Estimated by a model fitted to DFT

Within ML-predicted HSE06, Na in place of one Ga atom paired with a Cu atom at an interstitial site in wurtzite GaN is found to have a stabilization energy of the pair in Na_Ga(-1) + Cu_i(+2) → Na_Ga–Cu_i(+1) of 2.26 eV.

A P_Zn substitution next to the Zn vacancy in zinc-blende ZnSe [F-43m] was studied in ML-HSE06, where its binding energy (positive if they attract) (Fermi level at the valence band's top) equals 0.43 eV.